ordered Cs1.5Na0.5S (space group Ibam); ML-r²SCAN+rVV10 shifted to the HSE06 gap; reciprocal dispersive power 13.9
CsRe3S4Br2 (space group P21/c); ML-r²SCAN+rVV10 shifted to the HSE06 gap; reciprocal dispersive power 9.0
Ra2MgWO6 (space group P3m1); ML-r²SCAN shifted to the HSE06 gap; reciprocal dispersive power 28.5
Ba2ScSbO6 (space group P21/c); ML-r²SCAN+U shifted to the HSE06 gap; reciprocal dispersive power 43.1
Rb2GaBS4 (space group I-4); ML-r²SCAN+rVV10 shifted to the HSE06 gap; reciprocal dispersive power 22.2
NaITiO5 (space group C2/c); ML-r²SCAN shifted to the HSE06 gap; reciprocal dispersive power 15.6
AlIn3Se2F8 (space group P-1); ML-r²SCAN shifted to the HSE06 gap; reciprocal dispersive power 10.7
C11H8FBr3O (space group Cmmm); ML-r²SCAN+rVV10 shifted to the HSE06 gap; reciprocal dispersive power 23.7
AgGd4F13 (space group I-4); ML-r²SCAN shifted to the HSE06 gap; reciprocal dispersive power 98
Sn14H19P (space group P-1); ML-r²SCAN+rVV10 shifted to the HSE06 gap; reciprocal dispersive power 5.55
Rb6Br5Cl (space group C2/m); ML-r²SCAN+rVV10 shifted to the HSE06 gap; reciprocal dispersive power 40.2
MgPtO3 (space group C2/m); ML-r²SCAN+U shifted to the HSE06 gap; reciprocal dispersive power 21.3
RbLi2AsS4 (space group I-42m); ML-r²SCAN shifted to the HSE06 gap; reciprocal dispersive power 18.0
NaBiWCrS8 (space group I-4); ML-r²SCAN shifted to the HSE06 gap; reciprocal dispersive power 5.07
C12H7NO3 (space group P-1); ML-r²SCAN+rVV10 shifted to the HSE06 gap; reciprocal dispersive power 9.6
Ca3Ga3VGe2O14 (space group P321); ML-r²SCAN shifted to the HSE06 gap; reciprocal dispersive power 29.9